Neural-network predictions for real and hypothetical materials:

ML-r²SCAN run on monoclinic ZnTiSb2O8 [#4] finished: elastic tensor component C44 = 97.3 GPa
ML-r²SCAN run on SiV4Te4S4 [F-43m] finished: elastic tensor component C44 = 34.6 GPa
ML-r²SCAN run on tetragonal CaTb2Sn2 [#127] finished: elastic tensor component C44 = 48.3 GPa
ML-r²SCAN run on Ir3Bi2 [Ibam] finished: elastic tensor component C44 = 19.3 GPa
ML-r²SCAN run on Lu(HCO2)3 [R3m] finished: elastic tensor component C44 = 37.8 GPa
ML-r²SCAN run on MgNi5P [Imm2] finished: elastic tensor component C44 = 76.4 GPa
ML-r²SCAN run on orthorhombic La6Be2As4P3S [#46] finished: elastic tensor component C44 = 39.0 GPa
ML-r2SCAN+U run on hexagonal Mn3HfO8 [#186] finished: elastic tensor component C44 = 75.9 GPa
ML-r²SCAN run on Ba2Au4Ga3Si [P-4m2] finished: elastic tensor component C44 = 28.8 GPa
ML-r²SCAN run on cubic RhIrSi2 [#225] finished: elastic tensor component C44 = 48.7 GPa
ML-r²SCAN run on NiSi3As2 [P1] finished: elastic tensor component C44 = 85.0 GPa
ML-r²SCAN run on cubic YScMgIn [#216] finished: elastic tensor component C44 = 59.6 GPa
ML-r²SCAN run on tetragonal Al6Si3Sn2W3 [#99] finished: elastic tensor component C44 = 111.6 GPa
ML-r2SCAN+rVV10 run on tetragonal La2NiTe7S6 [#119] finished: elastic tensor component C44 = 8.3 GPa
ML-r²SCAN run on cubic Mn3CoNi12 [#221] finished: elastic tensor component C44 = 139.7 GPa
ML-r²SCAN run on cubic CaLaZn2 [#225] finished: elastic tensor component C44 = 34.2 GPa